# ML estimates for possibly hypothetical materials

W (110) deposited on LiGaO2 (010) / ML-r2SCAN+rVV10 with HSE06 band edges / n-type barrier height: 1.05 eV
CuZn (110) deposited on bixbyite-type In2O3 (110) / ML-r2SCAN+rVV10 with HSE06 band edges / n-type barrier height: -0.07 eV
Mo (110) deposited on diamond-type C (110) / ML-r2SCAN+rVV10 with HSE06 band edges / n-type barrier height: 4.14 eV
Cu3Au (111) deposited on BaO (001) / ML-r2SCAN+rVV10 with HSE06 band edges / n-type barrier height: 1.80 eV
CuZn (110) deposited on SrMoO4 (112) / ML-r2SCAN+rVV10 with HSE06 band edges / n-type barrier height: 1.05 eV
Pd(001) on Ta3N5(011) (pseudobrookite structure) / ML-r2SCAN+rVV10 with HSE06 band edges / n-type barrier height: 0.55 eV
Zn (0001) deposited on diamond-type C (001) / ML-r2SCAN+rVV10 with HSE06 band edges / n-type barrier height: 4.34 eV
Co (0001) deposited on baddeleyite-type HfO2 (111) / ML-r2SCAN+rVV10 with HSE06 band edges / n-type barrier height: 1.90 eV
Rh(111) on C(111) (diamond structure) / ML-r2SCAN+rVV10 with HSE06 band edges / n-type barrier height: 4.01 eV
Nb(110) on In2O3(01−12) (corundum structure) / ML-r2SCAN+rVV10 with HSE06 band edges / n-type barrier height: -0.65 eV
Sn (100) deposited on AlF3 (11−20) / ML-r2SCAN+rVV10 with HSE06 band edges / n-type barrier height: 1.35 eV
CuZn (110) deposited on Sb2O3 (100) / ML-r2SCAN+rVV10 with HSE06 band edges / n-type barrier height: 1.25 eV
Al(111) on SrO-ended SrTiO3(001) (cubic perovskite structure) / ML-r2SCAN+rVV10 with HSE06 band edges / n-type barrier height: 0.09 eV
CuZn (110) deposited on rutile-type TiO2 (100) / ML-r2SCAN+rVV10 with HSE06 band edges / n-type barrier height: 0.29 eV
Pd (111) deposited on SrSnO3 (001) / ML-r2SCAN+rVV10 with HSE06 band edges / n-type barrier height: 0.79 eV
Cu3Au(111) on Sr-ended SrHfO3(101) (orthorhombic perovskite structure) / ML-r2SCAN+rVV10 with HSE06 band edges / n-type barrier height: 2.76 eV
Rh(001) on Ca-ended CaTiO3(010) (orthorhombic perovskite structure) / ML-r2SCAN+rVV10 with HSE06 band edges / n-type barrier height: 1.25 eV
Re(0001) on In2O3(0001) (corundum structure) / ML-r2SCAN+rVV10 with HSE06 band edges / n-type barrier height: -0.37 eV
Ir (001) deposited on PbF2 (110) / ML-r2SCAN+rVV10 with HSE06 band edges / n-type barrier height: 2.92 eV
Pt (001) deposited on YTaO4 (010) / ML-r2SCAN+rVV10 with HSE06 band edges / n-type barrier height: 1.87 eV
Sn (100) deposited on Zr-terminated CaZrO3 (010) / ML-r2SCAN+rVV10 with HSE06 band edges / n-type barrier height: 2.00 eV
Tl (0001) deposited on LiF (001) / ML-r2SCAN+rVV10 with HSE06 band edges / n-type barrier height: 5.75 eV
Pt (001) deposited on Al2SiO5 (001) / ML-r2SCAN+rVV10 with HSE06 band edges / n-type barrier height: 4.29 eV
Re (0001) deposited on SrO (001) / ML-r2SCAN+rVV10 with HSE06 band edges / n-type barrier height: 2.03 eV